Surrogate-model predictions

Calculations on the Pt(001)–LiCl(110) interface with ML-r2SCAN+rVV10 (remark: this method failed a lab check: a work of adhesion's change between two substrates) yield a work of separation W_sep of 0.71 J m⁻².
With ML-r2SCAN+rVV10, we obtain for Fm-3m Ca(111) on P4/mbm YB4(100) a work of separation W_sep of 2.34 J m⁻².
With ML-r2SCAN+rVV10, we obtain for Pt(001) on TiSi-ended Ti5Si3(0001) (Mn5Si3 structure) (remark: this method has passed no lab check, and failed one on pairs that react) a work of separation W_sep of 5 J m⁻².
With ML-r2SCAN+rVV10, we obtain for Fd-3m ZnGa2O4(100) on Fm-3m SrO(100) a work of separation W_sep of 1.25 J m⁻².
With ML-r2SCAN+rVV10, we obtain for the triclinic Nb2Se9(010)/ilmenite-type CaSnO3(01-12) interface a work of separation W_sep of 0.81 J m⁻².
With ML-r2SCAN+rVV10, we obtain for the rhombohedral Ba2PCl(10-14)/cubic GaN(110) interface a work of separation W_sep of 1.39 J m⁻².
Calculations on the monoclinic TaSb2(10-1)/hcp Os(0001) interface with ML-r2SCAN+rVV10 yield a work of separation W_sep of 2.5 J m⁻².
Calculations on Pm-3m TmTl(110) on P2/c ScTaO4(110) with ML-r2SCAN+rVV10 (remark: this method failed a lab check: work of separation) yield a work of separation W_sep of 1.8 J m⁻².
With ML-r2SCAN+rVV10, we obtain for the MAX-phase Ti2GaN(0001)/double perovskite Ca3WO6(010) interface (remark: this method failed a lab check: work of separation) a work of separation W_sep of 2.75 J m⁻².
Calculations on the monoclinic Pt3Si(11-1)/cubic SrTiO3(100) interface with ML-r2SCAN+rVV10 (remark: this method failed a lab check: work of separation) yield a work of separation W_sep of 1.47 J m⁻².
Calculations on the α-Zn2SiO4(11-20)/wurtzite-stannite Cu2MgSiSe4(010) interface with ML-r2SCAN+rVV10 yield a work of separation W_sep of 0.49 J m⁻².
Calculations on the wurtz-stannite AgCd2GaS4(100)/orthorhombic KO(010) interface with ML-r2SCAN+rVV10 yield a work of separation W_sep of 0.73 J m⁻².
With ML-r2SCAN+rVV10, we obtain for the fcc Cu(110)/perovskite CaSnO3(010) interface (remark: this method failed a lab check: work of separation) a work of separation W_sep of 1.69 J m⁻².
With ML-r2SCAN+rVV10, we obtain for the fcc Rh(100)/cubic Yb(111) interface a work of separation W_sep of 3.74 J m⁻².
With ML-r2SCAN+rVV10, we obtain for Fm-3m LuS(100) on F-43m BN(111)B (remark: this method failed a lab check: work of separation) a work of separation W_sep of 2.46 J m⁻².
With ML-r2SCAN+rVV10, we obtain for the monoclinic NbTe2(10-1)/tetragonal TiGa3(112) interface a work of separation W_sep of 0.88 J m⁻².
With ML-r2SCAN+rVV10, we obtain for the orthorhombic SrNbO3(010)/perovskite CaSnO3(010) interface (remark: this method failed a lab check: work of separation) a work of separation W_sep of 3.09 J m⁻².
Calculations on P-6m2 ZrTe(10-10) on I4/mmm Sr2ZnN2(001) with ML-r2SCAN+rVV10 (remark: this method failed a lab check: work of separation) yield a work of separation W_sep of 0.66 J m⁻².
Calculations on the trigonal BiPO4(10-10)/orthorhombic Na2PtO2(001) interface with ML-r2SCAN+rVV10 yield a work of separation W_sep of 0.68 J m⁻².
Calculations on Pm-3m LaSn3(110) on I41/amd WB(001) with ML-r2SCAN+rVV10 yield a work of separation W_sep of 2.07 J m⁻².
Calculations on the rock-salt GdSb(100)/trigonal TiSe2(0001) interface with ML-r2SCAN+rVV10 yield a work of separation W_sep of 1.22 J m⁻².
Calculations on the cubic LaZn(110)/orthorhombic MgSiN2(010) interface with ML-r2SCAN+rVV10 (remark: this method failed a lab check: work of separation) yield a work of separation W_sep of 1.68 J m⁻².
Calculations on the CsCl-type NdCd(100)/tetragonal CaHCl(001) interface with ML-r2SCAN+rVV10 (remark: this method failed a lab check: work of separation) yield a work of separation W_sep of 0.87 J m⁻².
With ML-r2SCAN+rVV10, we obtain for the hexagonal NdGa2(0001)/β-KBiS2(11-20) interface (remark: this method failed a lab check: work of separation) a work of separation W_sep of 1.88 J m⁻².